{"compound": "Rb3Ca3CeU2In6Te18", "space_group": "P-1, triclinic", "method": "ML-r2SCAN+rVV10", "formation energy [eV/atom]": -1.05}
{"compound": "PtGa15Si8Te8", "space_group": "C2, monoclinic", "method": "ML-r2SCAN+rVV10", "formation energy [eV/atom]": -0.16}
{"compound": "La5Pb3I", "space_group": "P63/mcm", "method": "ML-r2SCAN", "formation energy [eV/atom]": -0.96}
{"compound": "MnRhZn4", "space_group": "P4, tetragonal", "method": "ML-r2SCAN", "formation energy [eV/atom]": -0.27}
{"compound": "Ti4Hf2N3", "space_group": "P63/mmc, hexagonal", "method": "ML-r2SCAN", "formation energy [eV/atom]": -1.39}
{"compound": "MgHf2Si2", "space_group": "P4/mbm, tetragonal", "method": "ML-PBEsol", "formation energy [eV/atom]": -0.61}
{"compound": "Y4NiSb2O10", "space_group": "Pnma, orthorhombic", "method": "ML-r2SCAN", "formation energy [eV/atom]": -2.84}
{"compound": "RaSrY2S5", "space_group": "Pnma", "method": "ML-r2SCAN", "formation energy [eV/atom]": -2.43}